Estimates, from a fitted model

Columns: ML-estimated high-frequency permittivity; ML-estimated incompressibility [GPa]; ML-estimated highest phonon frequency [cm⁻¹]; ML-estimated linear expansion coefficient [ppm/°C]
PbBr4 (lead tetrabromide) (No. 15) = 4.9, 11.3, 230, 32
Tb0.06V0.94S1.9 = 15, 57, 420, 15
Zr0.55Ta1.45N3.03O0.12 = 11, 269, 860, 6.9
Na3Tl2Br5 = 3.5, 17.2, 130, 37
Ge2La2O4Se = 7.0, 71, 630, 13
VHf3Se8 = 12, 39.0, 260, 13
RbZnBiSe2S = 6.4, 24.3, 300, 21
Cs3IrC6N6 = 2.7, 22.5, 2100, 23
Ba2La2Br4NCl3 = 3.6, 34.9, 420, 20
In1.72As0.208P0.052S3 = 6.6, 41.3, 440, 14
Fe0.98Co0.02Se = 10, 32.2, 280, 17
Ca2SnPb2Se5 = 12, 49.1, 190, 17
P2MgSe4 (No. 12) = 7.5, 25.7, 450, 14
ErBI6 = 4.5, 11.4, 560, 26
Ge0.03Si0.97O2 = 2.3, 42.2, 1200, 12
Si3N3.71S0.055O0.165 = 3.8, 225, 1100, 2.5
Zn4Te3S = 6.9, 59, 300, 9
Eu3FeBr3Cl9 = 3.7, 22.5, 330, 21
Ca0.89Eu0.11ZrO3 = 4.1, 155, 740, 9
HfPt2Mo2O10 = 5.9, 127, 890, 6.0
F10Ni2Sr3 = 2.1, 78, 480, 17
Na3Cu2F7 = 2.0, 48.1, 560, 21
SrGa2Tm2O7 = 3.7, 160, 750, 9
BeNb2O6 = 5.2, 176, 970, 6.5